These calculated values have been blurred a little, so none is exact

- monoclinic HfO2 [P21/c], nearest-neighbor pair of a La_Hf substitution and a Ca_Hf substitution: approximate HSE06 (remark: the host may rearrange around Ca_Hf–La_Hf(-1)) ε(-1/-3) − E_V 1.5 eV
- 4H-SiC, empty C lattice site in the first coordination shell of one P atom in place of a host C atom: approximate HSE06 thermodynamic charge transition level (+1/-1) from the valence band 2.74 eV
- bixbyite Y2O3, F on O's site next to a vacancy of O: approximate HSE06 (remark: at or just beyond a band edge in HSE06) thermodynamic -2/-3 level above the valence band 5.78 eV
- CuAu-I ordered InGaAs2 [P-4m2], Si on Ga's site next to a vacancy of Ga, an ordered alloy: approximate HSE06 (remark: Si_Ga–v_Ga(-2) can rearrange into a lower defect; Si_Ga–v_Ga can rearrange into a lower defect) energy of the -1/-2 transition above the valence band top -0.02 eV
- alpha-quartz SiO2 [P3221], first-neighbour pair formed by an interstitial F atom and substitutional S on the O site: approximate HSE06 (remark: S_O–F_i(+3) can rearrange into a lower defect; S_O–F_i(+3) may not be converged; the host may rearrange around S_O–F_i(+3)) ε(+3/+1) referenced to the valence band edge 0 eV
- α-Al2O3, Mg_Al substitution: approximate HSE06 transition level for +1/0 relative to the VBM 0.55 eV
- zinc-blende ZnTe, V_Zn defect with one P atom in place of a host Te atom as its nearest neighbour: approximate HSE06 (remark: the host may rearrange around P_Te–v_Zn(+1); P_Te–v_Zn can rearrange into a lower defect) +1/-1 level, VBM-referenced 0.48 eV